Estimates, from a fitted model

Moreover, Ti5Ge4 has an ML-estimated bulk modulus of 126 GPa.
Moreover, Ti0.2Zr0.8C has an ML-estimated bulk modulus of 202 GPa.